| formula | functional | remark | Schottky barrier to the conduction band [eV] |
|---|---|---|---|
| TaN (100) contact to 1L PdS₂ | ML-r2SCAN+rVV10 with HSE06 band edges | this method failed a lab check | 0.97 |
| VN (100) contact to 1L BiOCl | ML-r2SCAN+rVV10 with HSE06 band edges | this method failed a lab check | -0.39 |
| Ru (101̄1) contact to 1L GaS | ML-r2SCAN+rVV10 with HSE06 band edges | this method failed a lab check | 0.87 |
| Cu (111) contact to 1L ZrSe₂ | ML-r2SCAN+rVV10 with HSE06 band edges | this method failed a lab check | 0.22 |
| monolayer h-BN on Mo(110) | ML-r2SCAN+rVV10 with HSE06 band edges | this method failed a lab check | 2.07 |
| Pb (100) contact to 1L Sb₂Te₃ | ML-r2SCAN+rVV10 with HSE06 band edges | this method failed a lab check | -0.22 |
| Os (0001) contact to 1L Bi₂Se₃ | ML-r2SCAN+rVV10 with HSE06 band edges | this method failed a lab check | -0.65 |
| NbN (100) contact to 1L GaSe | ML-r2SCAN+rVV10 with HSE06 band edges | this method failed a lab check | 0.38 |
| IrO₂ (110) contact to 1L MoSSe (Se side down) | ML-r2SCAN+rVV10 with HSE06 band edges | this method failed a lab check | 1.71 |
| Pt (111) contact to 1L WSi₂N₄ | ML-r2SCAN+rVV10 with HSE06 band edges | this method failed a lab check | 1.98 |
| monolayer SnS2 on Zn(10-10) | ML-r2SCAN+rVV10 with HSE06 band edges | this method failed a lab check | 0.18 |
| monolayer GaSe on VTe2 | ML-r2SCAN+rVV10 with HSE06 band edges | this method failed a lab check | 1.42 |
| monolayer MoSi2N4 on TaC(100) | ML-r2SCAN+rVV10 with HSE06 band edges | this method failed a lab check | 0.01 |
| monolayer SnSe2 on VN(100) | ML-r2SCAN+rVV10 with HSE06 band edges | this method failed a lab check | 0.04 |
| Au (110) contact to 1L SnSe | ML-r2SCAN+rVV10 with HSE06 band edges | this method failed a lab check | 0.79 |
| monolayer MoSSe (S side down) on Sc(10-10) | ML-r2SCAN+rVV10 with HSE06 band edges | this method failed a lab check | 0.90 |